* Ca8As2S5 [No. 12]: ML-r²SCAN r2SCAN band gap without spin-orbit coupling 1.14 eV
* La2BaO4 [C2/m]: ML-r²SCAN r2SCAN band gap without spin-orbit coupling 3.51 eV
* Rb6Au3Se5S7 [No. 7]: ML-r²SCAN r2SCAN band gap without spin-orbit coupling 1.15 eV
* Fr2AsBr5 [No. 107]: ML-r²SCAN r2SCAN band gap without spin-orbit coupling 2.86 eV
* Cs2K3AuSb2 [R-3m]: ML-r²SCAN r2SCAN band gap without spin-orbit coupling 1.46 eV
* TmGa3O6 [P-1]: ML-r²SCAN (remark: 4f levels left out) r2SCAN band gap without spin-orbit coupling 3.49 eV
* KCaBiCl6 [P-31c]: ML-r²SCAN r2SCAN band gap without spin-orbit coupling 4.68 eV
* Cd2VN4 [No. 62]: ML-r²SCAN r2SCAN band gap without spin-orbit coupling 0.49 eV
* CaGeV2O8 [No. 147]: ML-r²SCAN r2SCAN band gap without spin-orbit coupling 3.52 eV
* Sc2P3O9F3 [No. 2]: ML-r²SCAN r2SCAN band gap without spin-orbit coupling 5.47 eV
* Ag2ZrF6 [P21/c]: ML-r²SCAN r2SCAN band gap without spin-orbit coupling 3.02 eV
* Rb3KSn2Bi2 [No. 156]: ML-r²SCAN r2SCAN band gap without spin-orbit coupling 0.31 eV